Task: estimate the ML-r2SCAN+rVV10 result for the Li₃Sb(110)/LaPd₃(100) interface, fit 2 (remark: this method failed a lab check).
Answer: work of separation (WoS) 2.3 J m⁻²

Q: What does ML-DFT (r2SCAN) give for Ni₃Sn₄ on O-terminated diamond(110)?
A: The specific interface energy γi is 1.0 J m⁻².

Q: What does ML-r2SCAN+D4 give for the (07-72) surface of HfMgTeS2 in R-3?
A: The surface energy γ is 0.5 J m⁻².

Task: estimate the ML-hybrid DFT (HSE06) result for amorphous Ta49Si43Y8 oxynitride with 6% N (remark: a learned potential made the glass).
Answer: estimated electronic band gap taking tail states into account 4.4 eV

Q: What does ML-DFT (r2SCAN) give for the (023) surface plane of potassium rhodium oxide K₄RhO₄ in #12?
A: The ionization energy is 2.5 eV.

Task: estimate the ML-DFT (r2SCAN) result for BNi₅Al₄ in #123.
Answer: ΔHf -0.5 eV atom⁻¹

Q: What does ML-r2SCAN+U and PBEsol+U give for the lithium vanadium iron fluoride Li₇VFe₃F₁₈ in #139?
A: The high-frequency dielectric constant ε∞ is 2.4.

Q: What does ML-r2SCAN+rVV10 give for amorphous As40Nb7Se23S30 (remark: a learned potential made the glass)?
A: The mass density is 3.9 g/cm^3.

Task: estimate the ML-r2SCAN with HSE06 band edges result for O vacancy in CaMgSi2O6 in C2/c (in the growth that favours it most) (remark: further charges may be stable).
Answer: formation energy (EF = Eg/2) 1.1 eV

Task: estimate the ML-DFT (r2SCAN) result for the magnesium rhodium oxide MgRh₂O₄ in #148 (temperature: 300).
Answer: r2SCAN-BTE orientationally averaged lattice thermal conductivity at 300 K in the isotopically pure limit 40 W/m·K

Q: What does ML-r2SCAN with HSE06 band edges give for a Gd_Hf center in magnesium hafnium oxide MgHf₂O₅ in #63 (remark: further charges may be stable; 4f levels left out)?
A: The (1-/0) thermodynamic transition level above the valence band edge is 1.2 eV.

Task: estimate the ML-r2SCAN+rVV10 with HSE06 band edges result for HfB₂(0001) deposited on HfS₃(001) (remark: this method failed a lab check).
Answer: n-type barrier height 0.0 eV